* Mg5Zn4O9 (space group Im-3m): ML-r²SCAN hole effective mass m_h* 1.38 m0
* SnLaAuTeSe2 (space group Cmcm): ML-r2SCAN+rVV10 hole effective mass m_h* 0.45 m0
* BaLa2Se4 (space group Cmcm): ML-r2SCAN+rVV10 hole effective mass m_h* 1.43 m0
* Ga3AsS3 (space group No. 25): ML-r²SCAN hole effective mass m_h* 0.76 m0
* SrYAl3O7 (space group Cmm2): ML-r²SCAN hole effective mass m_h* 5.2 m0
* Cs3ZnBr5 (space group No. 140): ML-r2SCAN+rVV10 hole effective mass m_h* 3.3 m0
* LiGdP2S6 (space group No. 2): ML-r²SCAN hole effective mass m_h* 1.95 m0
* NaSc(SO4)2 (space group No. 224): ML-r²SCAN hole effective mass m_h* 3.5 m0
* Rb2MnCl2F2 (space group No. 139): ML-r2SCAN+U hole effective mass m_h* 9.0 m0
* CoP10 (space group No. 2): ML-r2SCAN+rVV10 hole effective mass m_h* 1.51 m0
* Ba4SnS5 (space group No. 8): ML-r2SCAN+rVV10 hole effective mass m_h* 1.24 m0
* NaBa3SrSiS4 (space group No. 2), carriers: holes: ML-HSE06 with spin-orbit coupling where it matters, averaged at 300 K direction-averaged hole mass from HSE06 1.97 m0